Surrogate-model predictions

* rutile TiO2, F interstitial with charge +1: ML-HSE06 energy barrier for diffusion (excluding formation) 1.95 eV
* Cu2O in Pn-3m, Sb migration by the interstitial mechanism, cuprite, charge +1: ML-estimated r2SCAN activation energy for migration 0.58 eV
* monoclinic HfO2, In_Hf substitutional defect paired with a vacancy left by a missing Hf atom at nearest-neighbour distance: ML-predicted HSE06 (remark: shallow levels aren't counted) ε(-1/-3) − E_V 2.12 eV
* Si2N2O in Cmc21, nearest-neighbor pair of Mg on the Si site and a Hf atom occupying a Si site: ML-HSE06 binding energy with the Fermi level at mid-gap 0.17 eV
* Si-I, 1NN complex of one Fe atom in an interstitial position with an empty Si lattice site: surrogate HSE06 (remark: shallow levels aren't counted) energy of the 0/-1 transition below the conduction band bottom 0.33 eV
* rock-salt MgO, S occupying one O site and a vacant Mg site side by side: estimated HSE06 neutral complex dissociation energy 3.45 eV
* wurtzite AlN in P63mc, As-on-N substitution with the Ca-on-Al substitution as its nearest neighbour: estimated HSE06 stabilization energy of the pair in As_N(+3) + Ca_Al(+1) + h⁺ → As_N–Ca_Al(+5) 2.59 eV
* bulk 2H-WSe2, interstitial Cl atom with interstitial Mn as its nearest neighbour: ML-estimated HSE06 (remark: shallow levels aren't counted) +3/+2 level, VBM-referenced 0.13 eV
* GeO2 in P42/mnm, mobile interstitial Pd carrying total charge +2, rutile: ML-estimated r2SCAN migration energy 1.03 eV
* WS2, P interstitial in charge state +1, bulk 2H: ML-estimated HSE06 hopping barrier for long-range diffusion 1.02 eV
* rutile SnO2, Cd occupying one Sn site paired with the Sn monovacancy at nearest-neighbour distance: ML-estimated HSE06 binding energy (positive if they attract) (Cd_Sn(0) + v_Sn(0) → Cd_Sn–v_Sn(0)) 2.05 eV
* zircon-type HfSiO4, substitutional Se on the O site immediately neighbouring Y substituting for Si: ML-predicted HSE06 binding energy evaluated at the valence band's top 2.8 eV
* zinc-blende InP, Mo_In-Zr_In complex: surrogate HSE06 complex binding energy with E_F at the conduction band's bottom 0.37 eV
* In0.5Ga0.5As, with In and Ga in alternate (001) planes (the real alloy is mostly random), interstitial Mo [+1]: ML-HSE06 hopping barrier for long-range diffusion 0.86 eV
* Al2O3, As(O) diffusing via V(O) with charge +1, θ-phase: surrogate HSE06 diffusion barrier 3.36 eV
* wurtzite GaN in P63mc, interstitial Fe next to one As atom in place of a host N atom: ML-estimated HSE06 (remark: shallow levels aren't counted) transition level above valence band (+3/+2) 0.18 eV
* ZnTe, Ti on the Zn site paired with a Zn vacancy, q = -3, zinc-blende: ML-predicted r2SCAN migration barrier 1.5 eV
* tetragonal SrTiO3 in I4/mcm, complex of tin in place of one strontium atom and a chromium atom at an interstitial site: ML-predicted HSE06 binding energy (positive if they attract) (Sn_Sr(0) + Cr_i(+1) → Sn_Sr–Cr_i(+1)) 0.51 eV
* GaAs in F-43m, interstitial fluorine diffusion, zinc-blende, charge +1: ML-r2SCAN kinetic barrier to long-range diffusion 1.28 eV
* HfZrO4 in Pc, nearest-neighbor pair of a Fe interstitial and a Cd atom occupying a Hf site, an ordered alloy: estimated HSE06 binding energy evaluated at mid-gap 1.05 eV
* TiN in Fm-3m, vacancy-mediated Li diffusion, rock-salt, on Ti's site, paired with a vacancy of Ti: estimated r2SCAN kinetic barrier to long-range diffusion 3.1 eV
* monoclinic ZrO2, O vacancy next to an extra, interstitial F atom: ML-HSE06 (remark: shallow levels aren't counted) +2/+1 ionization level above the VBM 0.55 eV
* rhombohedral LaAlO3, complex of Ta replacing a La atom and interstitial F: estimated HSE06 (remark: shallow levels aren't counted) thermodynamic charge transition level (+2/+1) from the valence band 0.58 eV
* bixbyite In2O3 in Ia-3, complex of magnesium on the indium site and interstitial sodium: ML-estimated HSE06 binding energy (positive if they attract) (Mg_In(-1) + Na_i(+1) → Mg_In–Na_i(0)) 0.65 eV
* β-Ga2O3, Fe on Ga's site next to Si on Ga's site: ML-HSE06 energy lowering upon pairing, Fe_Ga(0) + Si_Ga(+1) → Fe_Ga–Si_Ga(+1) 0.02 eV
* 4H-SiC, Ta on the Si sublattice and Be substituting for Si on neighbouring sites: ML-HSE06 stabilization energy of the pair in Be_Si(-2) + Ta_Si(+1) → Be_Si–Ta_Si(-1) 1.33 eV
* wurtzite ZnO in P63mc, O at a Zn site beside Ge at a Zn site: ML-HSE06 binding energy (positive if they attract) (Ge_Zn(+2) + O_Zn(0) → Ge_Zn–O_Zn(+2)) 0.78 eV
* ZnS, W interstitial in charge state +2, zinc-blende: ML-estimated r2SCAN diffusion barrier 1.11 eV
* 2H-MoS2 in P63/mmc, one N atom in an interstitial position and Mg at a site normally held by Mo side by side: ML-estimated HSE06 (remark: shallow levels aren't counted) -1/-2 thermodynamic level (from VBM) 0.95 eV
* SiGe in F-43m, 0 state of Au_int, ordered zinc-blende: ML-HSE06 migration barrier 0.49 eV
* β-Si3N4, N vacancy beside S at a N site: ML-predicted HSE06 (remark: shallow levels aren't counted) location of ε(-2/-3) above the valence band edge 5.51 eV
* GaP, C(P) diffusing via V(P) with charge +2, zinc-blende: estimated HSE06 activation energy for migration 2.43 eV